Learned estimates of DFT results for known or invented materials (not simulated directly).

Calculations on Ta2Co deposited on 6H-SiC(0001) with ML-r2SCAN with HSE06 band edges (remark: this method failed a lab check) yield an electron barrier of 0.93 eV. With ML-r2SCAN, we obtain for HfS32Sn15 (R-3m) (at T = 300 K) an isotopically pure lattice thermal conductivity of 5.6 W/(m K). With ML-r2SCAN, we obtain for crystalline Zr on amorphous HfSiO4 (remark: a learned potential made the glass; this method failed a lab check) an effective work function of 3.91 eV. With ML-r2SCAN+U, we obtain for the (101) surface of Li3CuO3 (P42/mnm) an ionization potential of 4.98 eV. With an ML model of the study of adsorption in HSE06+D4 (starting from r2SCAN's structures), we obtain for CrMg6MnO8(100) (P4/mmm) an adsorption energy of CH3 by HSE06+D4 of 0.60 eV. Calculations on Ba2IrO5(001) (Pnma) with ML-r2SCAN yield an ionization potential of 3.44 eV. Calculations on MgNb28VMo2 (I4mm) with ML-r2SCAN yield a plasma frequency of 4.74 eV. Calculations on non-crystalline Ge28.2Al6.2O65.6 with ML-HSE06 (remark: a learned potential made the glass) yield an estimated gap with tail states of 4.74 eV.